Machine-learning estimates (not simulated directly)

- Gd2IrO6 in P212121, #19: ML-r²SCAN optical dielectric constant 6.42
- ordered MgSe0.75S0.25 in Pmn21, #31, Ga dopant on a Mg site (Ga_Mg), at the defect's most favorable μ limit: ML-r2SCAN+rVV10 with HSE06 band edges (remark: further charges may be stable) formation energy with the Fermi level at midgap 0.07 eV
- ZrNbPd in P4/nmm: ML-r²SCAN shear modulus 49 GPa
- Hf0.81Al0.13Si0.06O1.53N0.27 glass: ML-r2SCAN with HSE06's shift (remark: a learned potential made the glass; this method failed a lab check) predicted Tauc bandgap Eg 4.29 eV
- RhZnP in Pnma, #62: ML-r²SCAN plasma frequency ωp 3.89 eV
- Zn0.625Mg0.375S0.625Se0.375–In0.1875Al0.8125As0.4375P0.5625 heterointerface on a (001) GaAs substrate: ML-HSE06 + SOC (remark: this method failed a lab check) valence-band edge of Zn0.625Mg0.375S0.625Se0.375 above that of In0.1875Al0.8125As0.4375P0.5625 -0.98 eV
- Si3Sn2SbRu6 in P4/mmm, #123: ML-HSE06 with spin-orbit coupling predicted bandgap energy 0.00 eV
- InAs0.25Sb0.75–MgSe heterointerface on a (001) InAs0.3125Sb0.6875 substrate: ML-HSE06 + SOC (remark: this method failed a lab check) valence-band edge of InAs0.25Sb0.75 above that of MgSe 1.92 eV
- In0.4375Ga0.5625P/ZnSe0.6875Te0.3125 on GaAs(001): ML-HSE06 + SOC (remark: this method failed a lab check) conduction-band edge of ZnSe0.6875Te0.3125 above that of In0.4375Ga0.5625P 0.06 eV
- Ti0.77Lu0.2La0.03O0.53N0.903 glass: ML-r2SCAN with HSE06's shift (remark: a learned potential made the glass; this method failed a lab check) predicted Tauc bandgap Eg 2.89 eV
- Mo24ZnSi7 in Im-3, (321) surface: ML-r²SCAN meta-GGA (r2SCAN) adsorption energy for *H -1.00 eV
- TbCo2Ge2 (103) surface in I4/mmm, #139: an ML model of the study of adsorption in HSE06+D4 (starting from r2SCAN's structures) O adsorption energy (HSE06+D4) -0.73 eV
- non-crystalline lanthanum silicon oxynitride (Si/(La+Si) = 0.07, N/(N+O) = 0.66): ML-r2SCAN with HSE06's shift (remark: a learned potential made the glass; this method failed a lab check) predicted Tauc bandgap Eg 2.58 eV
- SrCaAgF7 in P21/c, #14: ML-HSE06 predicted bandgap energy 2.91 eV
- Sc6Ti2Sb in Immm: ML-r²SCAN heat of formation -0.20 eV per atom
- CaPb7Ni2O10 in Cmcm, #63: ML-r2SCAN, without spin-orbit coupling, over all directions CBM effective mass 0.60 m_0